Surrogate-model predictions

crystal	case	method	binding energy (positive if they attract) (W_Zr(+2) + Co_i(+3) → W_Zr–Co_i(+5)) [eV]
monoclinic ZrO2	W on Zr's site next to interstitial Co	ML-HSE06	-0.88